Rough figures, taken from calculations and perturbed at random.

If you need the E<sub>seg</sub> per defect for a Σ27(115) copper grain boundary with the atoms at its large-volume site and its small-volume site removed, approximate r2SCAN (VASP, on a learned potential's structure, cutoff ev: 450, mesh ang: 32) gives -0.91 eV.
Result for Zr diffusing interstitially in orthorhombic YF<sub>3</sub> (Pnma, charge state +4) (remark: The lowest form's or the saddle's largest moves, in the smaller cell and then in HSE06, add up to over 0.8 Å, so HSE06's value is less sure), approximate DFT-r2SCAN level, migration barrier along [0 1 0]: 1.52 eV.
Applied to monolayer antimonene on NiSi2(111) (remark: the sheet didn't stay whole; this method failed a lab check: a barrier's change between two contacts, against spectra), approximate r2SCAN+rVV10 with HSE06 band edges gives the electron Schottky barrier as about 1.22 eV.
Based on approximate HSE06+SOC, the valence band offset E<sub>v</sub>(In<sub>0.5</sub>Ga<sub>0.5</sub>As<sub>0.1875</sub>P<sub>0.8125</sub>) − E<sub>v</sub>(In<sub>0.75</sub>Al<sub>0.1875</sub>Ga<sub>0.0625</sub>P) for the In<sub>0.5</sub>Ga<sub>0.5</sub>As<sub>0.1875</sub>P<sub>0.8125</sub>–In<sub>0.75</sub>Al<sub>0.1875</sub>Ga<sub>0.0625</sub>P heterointerface, pseudomorphic on GaAs(001) is estimated at about 0.04 eV.
If you need the diffusion activation energy for diffusion of Ni-site Pd via Ni vacancies in Ni, approximate DFT-r2SCAN gives 2.52 eV.
